K3PdF7 (potassium palladium fluoride) (Cm) | ML-r²SCAN | electronic contribution to the dielectric constant 2.28
La3NS3 (Pnma) | ML-HSE | electronic contribution to the dielectric constant 5.99